Estimates, from a fitted model

For each compound: ML-estimated work function [eV]; ML-estimated indentation hardness [HV]; ML-estimated melting point [kelvins]
La<sub>0.2</sub>Ca<sub>0.8</sub>B<sub>6</sub> 2.63 2893 2664